Machine-learning estimates for possibly hypothetical materials

Ba₃VSe₅ (#62), absolute temperature 300 K by ML-r2SCAN+rVV10 => isotopically pure lattice thermal conductivity 0.71 W/(m K)
glassy As₀.₃₄Te₀.₅₇Se₀.₀₉ by ML-r2SCAN+D3 (remark: a learned potential made the glass) => formation energy 0.10 eV/atom
MnGa₃O₆ (#12), (3 1 3̄) slab by ML-r2SCAN+U => surface energy 0.93 J/m2
InₓGa₁₋ₓP (x = 0.5625)/In₀.₀₆₂₅Ga₀.₉₃₇₅As₀.₆₂₅Sb₀.₃₇₅ interface grown on GaSb(001) by ML-HSE06+SOC (remark: this method failed a lab check) => hole barrier from the first layer into the second -0.50 eV
HfMg₃V₄O₁₀ (#146) by ML-r2SCAN and HSE06 => electronic permittivity 4.89
RbBaF₃ (#62) by ML-G0W0 with spin-orbit coupling => predicted band gap 10.29 eV
Ca₂BN₂Br (#166) by ML-r2SCAN meta-GGA => electronic permittivity 3.46
glassy Ge₀.₀₉Sb₀.₁₇Te₀.₇₄ by ML-r2SCAN+rVV10 (remark: a learned potential made the glass) => formation energy 0.06 eV/atom
AgPt(IO₃)₃ (#2) by ML-r2SCAN meta-GGA => mean electron mass 2.27 m_e
Sc₄GaSiO (#63) by ML-r2SCAN meta-GGA => phonon-limited resistivity at 300 K 98 μΩ cm
YHoMg₂Al₁₃Ag₃ (#156) by ML-r2SCAN meta-GGA => phonon-limited resistivity at 300 K 20.2 μΩ cm
Zr6FeAl2 on CdZnTe2(001) by ML-r2SCAN meta-GGA => interface energy -0.04 J/m²
Hf₂V₅Fe₄Ni₂Sb₇ (#119) by ML-DFT (PBEsol) => predicted band gap 0.00 eV
Zn3CrFe3Ru3W2 (P3) by ML-r2SCAN meta-GGA => bulk modulus 193 GPa
Sc3AlN2 (Cmcm), (001) surface by ML-r2SCAN meta-GGA => adsorption energy of F by r2SCAN -3.04 eV
Pd₃BiAs (#71) by ML-DFT (PBEsol) => phonon-limited resistivity at 300 K 35.3 μΩ cm
La₄N₂SeS₂ (#12) by ML-HSE06 with spin-orbit coupling where it matters, over all directions => mean electron mass 0.89 m_e
La₆Zr₃Al₂Cu₄ (#139) by ML-r2SCAN meta-GGA => shear modulus 25.2 GPa
C₁₅H₉NO₄ (#2) by ML-r2SCAN+rVV10 => hole mass 7.5 m_e
orthorhombic BiInO₃(100)/orthorhombic Sb₂Se₃(100) heterojunction by ML-r2SCAN+rVV10 with HSE06 band edges => valence offset (film less substrate) -1.47 eV
TlAu₃₁S₁₆ (#166), (101̄0) slab by ML-r2SCAN+rVV10 => ionization energy 5.78 eV
ZnF₂ (#6) by ML-r2SCAN meta-GGA => hole mass 3.5 m_e
AlSiAs₃ (#62) by ML-r2SCAN meta-GGA => hole mass 0.35 m_e
Fe2(OH)3Br (C2/m) by ML-r2SCAN+U => mean electron mass 0.46 m_e
Sr₂P₂S₆ (#14), As atom occupying a S lattice site (As_S) by ML-r2SCAN with HSE06 band edges (remark: further charges may be stable) => transition level above valence band (0/-1) 1.92 eV
CaP₃ (#98), temperature: 300 by ML-r2SCAN meta-GGA => mean lattice thermal conductivity with one isotope of each element at 300 K by the Boltzmann equation in r2SCAN 2.12 W/(m K)
Nb₂Si (#70), (1 1 0) slab by ML-r2SCAN meta-GGA => surface energy 2.55 J/m2
Zn₂₂Cu₇TcO₃₁ (#69) by ML-r2SCAN meta-GGA => electronic permittivity 5.45
ZrO₂ with a crystalline ZrAlC₂ overlayer by ML-r2SCAN meta-GGA (remark: a learned potential made the glass; this method failed a lab check) => effective work function 3.66 eV
melt-quenched amorphous Co₀.₉₃Y₀.₀₄Cu₀.₀₃ by ML-r2SCAN meta-GGA (remark: a learned potential made the glass) => density 8.57 g/cm³
Ca₂GaTaO₆ (#87) by ML-HSE06 hybrid DFT => electronic permittivity 3.95
Tm4InPd4Au3 (Cm) by ML-r2SCAN meta-GGA => phonon-limited resistivity at 300 K 27.9 μΩ cm